formula  method  remark  energy of formation [eV atom⁻¹]
Cu32W68 glass  ML-DFT (r2SCAN)  a learned potential made the glass  0.44
amorphous Y51Si35La14 oxynitride with 40% N  ML-r2SCAN+rVV10  a learned potential made the glass  -2.76